Estimated by a model fitted to DFT

surrogate HSE06 hybrid DFT run on rhombohedral LaAlO3 [R-3c], W on Al's site next to a vacancy of Al (remark: shallow levels aren't counted) finished: (2-/3-) level's depth below the conduction band minimum = 0.41 eV
ML-predicted r2SCAN meta-GGA run on hexagonal SiC [P6₃mc], As–vacancy pair moving on the C sublattice, 4H, q = +1 finished: migration barrier = 5.41 eV
surrogate HSE06 hybrid DFT run on α-Al2O3 [R-3c], Be on Al's site next to interstitial Fe finished: E_bind for (Be_Al–Feᵢ)³⁺ from Be_Al⁰ + Feᵢ³⁺ (energy released on pairing) = 1.39 eV
surrogate HSE06 hybrid DFT run on m-HfO₂, substitutional La impurity at the Hf site next to a Fe interstitial finished: E_bind for (La_Hf–Feᵢ)⁰ from La_Hf⁻ + Feᵢ⁺ (energy released on pairing) = 0.51 eV
ML-predicted HSE06 hybrid DFT run on baddeleyite (ZrO₂), substitutional C impurity at the Zr site next to a substitutional W impurity at the Zr site finished: E_bind for neutral defects (energy released on pairing) = 0.53 eV
ML-estimated HSE06 hybrid DFT run on monoclinic HfZrO₄ [Pc], substitutional Cd impurity at the Zr site next to a substitutional La impurity at the Zr site, alloy in an ordered configuration finished: E_bind for (Cd_Zr–La_Zr)³⁻ from Cd_Zr²⁻ + La_Zr⁻ (energy released on pairing) = -0.16 eV
ML-HSE06 hybrid DFT run on cubic CaF₂ [Fm3̄m], interstitial Zr (Zrᵢ) diffusion, fluorite-type, q = +4 finished: migration barrier = 3.03 eV
surrogate HSE06 hybrid DFT run on 2H-MoS₂, substitutional Cu impurity at the Mo site next to a substitutional Nb impurity at the Mo site (remark: shallow levels aren't counted) finished: (2-/3-) level relative to the valence band maximum = 1.18 eV
surrogate HSE06 hybrid DFT run on anatase TiO₂ [I4₁/amd], substitutional Si impurity at the Ti site next to the Ti self-interstitial (remark: shallow levels aren't counted) finished: (4+/3+) level relative to the valence band maximum = 3.12 eV
estimated HSE06 hybrid DFT run on bixbyite In₂O₃, substitutional Ca impurity at the In site next to a substitutional La impurity at the In site finished: E_bind for (Ca_In–La_In)⁻ from Ca_In⁻ + La_In⁰ (energy released on pairing) = 0.04 eV
estimated HSE06 hybrid DFT run on diamond cubic Si [Fd-3m], Mg on Si's site next to interstitial Cu finished: E_bind for (Mg_Si–Cuᵢ)⁻ from Mg_Si²⁻ + Cuᵢ⁺ (energy released on pairing) = 1.28 eV
ML-predicted HSE06 hybrid DFT run on diamond (C), substitutional Cl next to a K interstitial finished: E_bind for neutral defects (energy released on pairing) = 3.64 eV
ML-HSE06 hybrid DFT run on cubic Y₂O₃, substitutional Cl impurity at the O site next to a substitutional S impurity at the O site finished: E_bind for (Cl_O–S_O)⁵⁺ from Cl_O⁺ + S_O⁴⁺ (energy released on pairing) = -0.37 eV
estimated r2SCAN meta-GGA run on Ru [P63/mmc], S migration by the vacancy mechanism, hcp, on Ru's site, paired with a vacancy of Ru finished: migration barrier = 1.7 eV
estimated HSE06 hybrid DFT run on beta-Ga₂O₃, substitutional Nb impurity at the Ga site next to a Cu interstitial (remark: shallow levels aren't counted) finished: (+/-) level's depth below the conduction band minimum = 0.09 eV
ML-estimated HSE06 hybrid DFT run on 2H-AlN, substitutional P impurity at the Al site next to a substitutional Zn impurity at the Al site finished: E_bind for (P_Al–Zn_Al)³⁻ from P_Al²⁻ + Zn_Al⁻ (energy released on pairing) = -0.63 eV
estimated HSE06 hybrid DFT run on wurtzite ZnO [P6₃mc], substitutional Y impurity at the Zn site next to a Li interstitial finished: E_bind for neutral defects (energy released on pairing) = -0.39 eV
estimated HSE06 hybrid DFT run on cubic ZnS [F4̄3m], interstitial Hf (Hfᵢ) diffusion, zinc-blende, q = +4 finished: migration barrier = 1.77 eV
surrogate HSE06 hybrid DFT run on wurtzite GaN [P6₃mc], substitutional Ge impurity at the Ga site next to a substitutional Sr impurity at the Ga site finished: E_bind for (Ge_Ga–Sr_Ga)⁺ from Ge_Ga⁺ + Sr_Ga⁰ (energy released on pairing) = 0.28 eV
ML-estimated HSE06 hybrid DFT run on zinc-blende SiGe, substitutional Sc impurity at the Ge site next to a H interstitial, alloy in an ordered configuration finished: E_bind for neutral defects (energy released on pairing) = 1.7 eV
estimated HSE06 hybrid DFT run on rutile SnO2 [P42/mnm], P on O's site next to a vacancy of O finished: E_bind for (P_O–V_O)⁵⁺ from P_O³⁺ + V_O²⁺ (energy released on pairing) = -0.95 eV
ML-predicted r2SCAN meta-GGA run on cubic Sc₂O₃ [Ia3̄], Sr–vacancy pair moving on the Sc sublattice, bixbyite, q = -4 finished: migration barrier = 2.72 eV
estimated HSE06 hybrid DFT run on Cu2O [Pn-3m], Mo migration by the interstitial mechanism, cuprite, charge +4 finished: migration barrier = 1.17 eV
surrogate HSE06 hybrid DFT run on rutile GeO₂ [P4₂/mnm], substitutional Cl impurity at the O site next to a substitutional La impurity at the Ge site finished: E_bind for (Cl_O–La_Ge)⁺ from Cl_O⁺ + La_Ge⁰ (energy released on pairing) = 0.56 eV
ML-HSE06 hybrid DFT run on 2H-WSe₂ [P6₃/mmc], substitutional Ca impurity at the W site next to a substitutional Ti impurity at the W site finished: E_bind for neutral defects (energy released on pairing) = 0.86 eV
ML-estimated HSE06 hybrid DFT run on zinc-blende GaAs, Ga vacancy next to a Ni interstitial finished: E_bind for (V_Ga–Niᵢ)³⁻ from V_Ga³⁻ + Niᵢ⁰ (energy released on pairing) = 0.82 eV
ML-HSE06 hybrid DFT run on hafnon (HfSiO₄), Hf vacancy next to a K interstitial (remark: shallow levels aren't counted) finished: (+/-) level relative to the valence band maximum = 1.29 eV
ML-HSE06 hybrid DFT run on diamond-cubic Ge [Fd-3m], Sb on Ge's site next to interstitial Cu finished: E_bind for neutral defects (energy released on pairing) = -0.11 eV
ML-estimated HSE06 hybrid DFT run on beta-Si₃N₄, substitutional Cd impurity at the Si site next to a H interstitial finished: E_bind for p-type limit, E_F = E_v (energy released on pairing) = 0.66 eV
ML-predicted HSE06 hybrid DFT run on trigonal La₂O₃ [P3̄m1], Cd–vacancy pair moving on the La sublattice, hexagonal, q = -3 finished: migration barrier = 1.64 eV
ML-estimated HSE06 hybrid DFT run on α-SnO [P4/nmm], C on O's site next to N on O's site (remark: shallow levels aren't counted) finished: (4+/3+) level relative to the valence band maximum = 0.03 eV
ML-predicted r2SCAN meta-GGA run on cubic GaSb [F4̄3m], Ca–vacancy pair moving on the Ga sublattice, zinc-blende, q = -4 finished: migration barrier = 2.18 eV